Values estimated by a neural network for known or invented materials

compound, symmetry, theory, result
tetragonal Pt2Ir3Y4Sr6, "I4mm, No. 107", ML-r2SCAN+rVV10, predicted E_gap 0.00 eV
CsTa2PS10, Pc, ML-DFT-r2SCAN, average electron effective mass 4.1 m_e